ML estimates for real and hypothetical materials (not simulated directly).

ML-r2SCAN meta-GGA predicts that tetragonal Al₂Rh₄TiZr in P4/mmm, #123 has a Pugh ratio (K/G) of 3.83.
ML-r2SCAN meta-GGA gives rhombohedral AlCuPdLa in R3m, #160 a transverse speed of sound of 2.08 km/s.